# Output of a DFT surrogate for materials that may not exist (not simulated directly)

* GdCoAl₅ [P4/mmm]: ML-r²SCAN+rVV10 G 82 GPa
* Ca2AcTaO6 [C2/m]: ML-r2SCAN meta-GGA formation energy from the elements -3.40 eV per atom
* K in Pt at 650 K: ML-r2SCAN meta-GGA free energy of grain boundary segregation -1.29 eV
* Hf₅Np₂Si₅ [P-3m1]: ML-r2SCAN meta-GGA mean linear CTE at 300 K 7.8 ppm/K
* K₂GeTeS₂ [C2/m], temperature: 300 K: ML-r²SCAN+rVV10 isotopically pure lattice thermal conductivity 0.63 W/(m K)
* La₃NiInS₇ [P6₃]: ML-r2SCAN meta-GGA electronic contribution to the dielectric constant from r2SCAN 6.69
* Cu₅SnAs [P4/mmm]: ML-r2SCAN meta-GGA G 36.1 GPa
* a-Al₀.₆₃Si₀.₃₇O₁.₄₂₁N₀.₁₇₆: ML-r2SCAN meta-GGA (remark: a learned potential made the glass) estimated E_g (with band tails) 3.72 eV